compound & functional & remark & unrelaxed work of separation [J/m²] \\
\hline
NiTa deposited on HfSiO$_4$, with 2 O/nm² at the interface & ML-DFT-r2SCAN & a learned potential made the glass & 1.85 \\
Au$_3$V deposited on HfO$_2$ & ML-DFT-r2SCAN & a learned potential made the glass & 1.26 \\
AuPt deposited on HfO$_2$ & ML-DFT-r2SCAN & a learned potential made the glass & 1.02 \\
crystalline Zr$_3$Mo deposited on ZrO$_2$, with 7 O/nm² at the interface & ML-DFT-r2SCAN & a learned potential made the glass & 3.29 \\
crystalline PtWN$_2$ deposited on Al$_2$O$_3$ & ML-DFT-r2SCAN & a learned potential made the glass & 1.47 \\
crystalline IrTiC$_2$ deposited on HfSiO$_4$ & ML-DFT-r2SCAN & a learned potential made the glass & 1.07 \\
TiRu deposited on ZrO$_2$ & ML-DFT-r2SCAN & a learned potential made the glass & 3.46 \\
W$_3$Zr deposited on SiO$_2$ & ML-DFT-r2SCAN & a learned potential made the glass & 2.41 \\
crystalline Hf$_3$ReN$_4$ deposited on ZrO$_2$, with 7 O/nm² at the interface & ML-DFT-r2SCAN & a learned potential made the glass & 5.26 \\
Ta$_3$Si deposited on SiO$_2$ & ML-DFT-r2SCAN & a learned potential made the glass & 1.50 \\
AuCo deposited on ZrO$_2$ & ML-DFT-r2SCAN & a learned potential made the glass & 0.76 \\
NiPb deposited on Al$_2$O$_3$ & ML-DFT-r2SCAN & a learned potential made the glass & 0.19 \\
AgMo deposited on ZrO$_2$ & ML-DFT-r2SCAN & a learned potential made the glass & 0.86 \\
largely disordered PbPd deposited on Al$_2$O$_3$, with 2 O/nm² at the interface & ML-DFT-r2SCAN & a learned potential made the glass & 1.50 \\
largely disordered Cu$_3$Zr deposited on Al$_2$O$_3$, with 4.5 O/nm² at the interface & ML-DFT-r2SCAN & a learned potential made the glass & 3.27 \\
AlLu deposited on HfO$_2$ & ML-DFT-r2SCAN & a learned potential made the glass & 3.29 \\
AlBe on amorphous SiO2 & ML-DFT-r2SCAN & a learned potential made the glass & 1.14 \\
crystalline MoZrC$_2$ deposited on ZrO$_2$, with 7 O/nm² at the interface & ML-DFT-r2SCAN & a learned potential made the glass & 3.12 \\
PtTa on amorphous SiO2 & ML-DFT-r2SCAN & a learned potential made the glass & 1.35 \\
crystalline AgPt deposited on ZrO$_2$, with 4.5 O/nm² at the interface & ML-DFT-r2SCAN & a learned potential made the glass & 2.37 \\
In$_3$Hf deposited on Al$_2$O$_3$ & ML-DFT-r2SCAN & a learned potential made the glass & 0.63 \\
largely disordered Cd deposited on ZrO$_2$ & ML-DFT-r2SCAN & a learned potential made the glass & 0.47 \\
crystalline HfVN$_2$ deposited on HfSiO$_4$, with 2 O/nm² at the interface & ML-DFT-r2SCAN & a learned potential made the glass & 2.50 \\
crystalline Mo3TaN4 on amorphous HfSiO4 with 7 O/nm² between them & ML-DFT-r2SCAN & a learned potential made the glass & 2.30 \\
Bi3Mn on amorphous HfO2 with 4.5 O/nm² between them & ML-DFT-r2SCAN & a learned potential made the glass & 2.07 \\
crystalline Zr$_3$TaC$_4$ deposited on HfO$_2$ & ML-DFT-r2SCAN & a learned potential made the glass & 1.77 \\
crystalline IrRu on amorphous ZrO2 & ML-DFT-r2SCAN & a learned potential made the glass & 1.63 \\
La$_3$Co deposited on Al$_2$O$_3$ & ML-DFT-r2SCAN & a learned potential made the glass & 2.88 \\
crystalline Nb$_3$TaRe$_4$ deposited on ZrO$_2$, with 4.5 O/nm² at the interface & ML-DFT-r2SCAN & a learned potential made the glass & 3.47 \\
largely disordered Pb3Ru on amorphous HfO2 & ML-DFT-r2SCAN & a learned potential made the glass & 0.31 \\
crystalline TaAlN$_2$ deposited on Al$_2$O$_3$ & ML-DFT-r2SCAN & a learned potential made the glass & 2.26 \\
Ru deposited on SiO$_2$ & ML-DFT-r2SCAN & a learned potential made the glass & 0.88 \\